Machine-learning estimates, not calculations

## WC(112̄0) on top of NiSb(101̄0)
surrogate r2SCAN+rVV10 results
work of separation: 2.8 J m⁻²

## Fm-3m Rh(110) on Cmce Ga(111)
surrogate r2SCAN+rVV10 results
work of separation: 4.5 J m⁻²

## NbO(100) on top of Cr(111)
surrogate r2SCAN+rVV10 results
work of separation: 3.6 J m⁻²

## Fe(110) on top of Rh(110)
surrogate r2SCAN+rVV10 results
work of separation: 4.6 J m⁻²

## ZrPtGe(100) on top of MgAu(111)
surrogate r2SCAN+rVV10 results
work of separation: 2.7 J m⁻²

## Nb₃Sn(111) on top of AuZn(111)
surrogate r2SCAN+rVV10 results
work of separation: 3.6 J m⁻²

## YPt₂(110) on top of CuBr(110)
surrogate r2SCAN+rVV10 results
remark: this method failed a lab check: work of separation
work of separation: 1.4 J m⁻²

## PdHg(101) on top of Ta₂C(101̄0)
surrogate r2SCAN+rVV10 results
work of separation: 3.9 J m⁻²